KBr(110)–Ir(001) interface
functional: ML-r²SCAN+rVV10
remark: this method failed a lab check
ideal work of separation (W_sep): 0.7 J m⁻²

CoSi(001)–Fe(110) interface
functional: ML-r²SCAN+rVV10
remark: this method failed a lab check
ideal work of separation (W_sep): 4.1 J m⁻²

In(101) on TiO2-ended BaTiO3(001) (cubic perovskite structure)
functional: ML-r²SCAN+rVV10
remark: this method failed a lab check
ideal work of separation (W_sep): 0.8 J m⁻²

LaAlO3(11−20)–Al(111) interface
functional: ML-r²SCAN+rVV10
remark: this method failed a lab check
ideal work of separation (W_sep): 1.2 J m⁻²

Cr(110) on IrO2(110) (rutile structure)
functional: ML-r²SCAN+rVV10
remark: this method failed a lab check
ideal work of separation (W_sep): 4.1 J m⁻²

Al-terminated Ti2AlC(0001)–CuZn(110) interface
functional: ML-r²SCAN+rVV10
remark: this method failed a lab check
ideal work of separation (W_sep): 2.7 J m⁻²

MoN(10−11)–Ir(001) interface
functional: ML-r²SCAN+rVV10
remark: this method failed a lab check
ideal work of separation (W_sep): 4.7 J m⁻²

PtSi(111)–Au(111) interface
functional: ML-r²SCAN+rVV10
remark: this method failed a lab check
ideal work of separation (W_sep): 2.3 J m⁻²